Estimated by a model fitted to DFT

ML-predicted r²SCAN+rVV10 run on Fd-3m YNi2(111) on P63/mmc Pt2B(0001) finished: work of separation W_sep = 3.98 J m⁻²
ML-predicted r²SCAN+rVV10 run on Co2FeAl(111) (Fm-3m) deposited on La2O2S(0001) (P-3m1) (remark: this method failed a lab check: work of separation) finished: work of separation W_sep = 2.33 J m⁻²
ML-predicted r²SCAN+rVV10 run on Im-3m Cr(111) on Pm-3m LaPd3(100) finished: work of separation W_sep = 3.95 J m⁻²
ML-predicted r²SCAN+rVV10 run on RbBr(110) (Fm-3m) deposited on ZnSnF6(01-12) (R-3) finished: work of separation W_sep = 0.33 J m⁻²
ML-predicted r²SCAN+rVV10 run on ZrTe2(0001) (P-3m1) deposited on BeS(111)B (F-43m) (remark: this method failed a lab check: work of separation) finished: work of separation W_sep = 0.41 J m⁻²
ML-predicted r²SCAN+rVV10 run on Im-3m Mo(110) on P6/mmm TiB2(10-11) finished: work of separation W_sep = 4.72 J m⁻²
ML-predicted r²SCAN+rVV10 run on TiS2(0001) (P-3m1) deposited on CuPN2(100) (I-42d) finished: work of separation W_sep = 0.73 J m⁻²
ML-predicted r²SCAN+rVV10 run on Pt(001)/rutile-type GeO2(101) stack (remark: this method failed a lab check: a work of adhesion's change between two substrates) finished: work of separation W_sep = 1.68 J m⁻²
ML-predicted r²SCAN+rVV10 run on TaGe2(0001) (P6222) deposited on MgBr2(0001) (P-3m1) (remark: this method failed a lab check: work of separation) finished: work of separation W_sep = 0.36 J m⁻²
ML-predicted r²SCAN+rVV10 run on P6/mmm YB2(10-10) on P-4m2 InGaSb2(100) [zincblende (110)] (remark: this method failed a lab check: work of separation) finished: work of separation W_sep = 2.04 J m⁻²
ML-predicted r²SCAN+rVV10 run on C2/c Cu6Sn5(100) on P4/mbm Hf3Si2(110) finished: work of separation W_sep = 3.42 J m⁻²
ML-predicted r²SCAN+rVV10 run on ZrGe(010) (Pnma) deposited on Mg3Sb2(10-11) (P-3m1) (remark: this method failed a lab check: work of separation) finished: work of separation W_sep = 1.5 J m⁻²
ML-predicted r²SCAN+rVV10 run on IrSi(010) (Pnma) deposited on Hf2Ge(112) (I4/mcm) finished: work of separation W_sep = 3.7 J m⁻²
ML-predicted r²SCAN+rVV10 run on BaAg2(011) (Imma) deposited on InP(110) (F-43m) (remark: this method failed a lab check: work of separation) finished: work of separation W_sep = 1.13 J m⁻²
ML-predicted r²SCAN+rVV10 run on Cd(0001) (P63/mmc) deposited on MgGeP2(110) (I-42d) (remark: this method failed a lab check: work of separation) finished: work of separation W_sep = 0.78 J m⁻²
ML-predicted r²SCAN+rVV10 run on TbAs(100) (Fm-3m) deposited on ZrO2(001) (P42/nmc) (remark: this method failed a lab check: work of separation) finished: work of separation W_sep = 0.84 J m⁻²